Machine-learning estimates, not calculations

monoclinic HfO2, complex of P substituting for Hf and an extra, interstitial F atom by ML-predicted HSE06 → binding energy (positive if they attract) (P_Hf(+1) + F_i(-1) → P_Hf–F_i(0)) 0.91 eV
c-In2O3, one Mo atom in place of a host In atom with substitutional B on the In site as its nearest neighbour by estimated HSE06 → complex binding energy for total charge +1 0.33 eV
alpha-Al2O3 (R-3c), one Co atom in an interstitial position directly beside O at an interstitial site by surrogate HSE06 → association energy for Co_i(+1) + O_i(0) → Co_i–O_i(+1) 0.88 eV
silicon, Pd on the Si sublattice paired with Se at a site normally held by Si at nearest-neighbour distance by ML-predicted HSE06 → binding energy (positive if they attract) (between neutral defects) 1.53 eV
bulk 2H-WSe2, Nb at a site normally held by W as a nearest neighbour of one Zr atom in place of a host W atom by surrogate HSE06 → binding energy (positive if they attract) (Fermi level at mid-gap) -0.69 eV
wurtzite AlN (P63mc), extra Cr atom between lattice sites in the first coordination shell of Sc substituting for Al by estimated HSE06 → binding energy of the neutral pair 0.58 eV
4H-SiC, nearest-neighbor pair of a H_i interstitial and substitutional S on the Si sublattice by ML-estimated HSE06 → defect-pair binding energy for S_Si(+1) + H_i(-1) → S_Si–H_i(0) 1.14 eV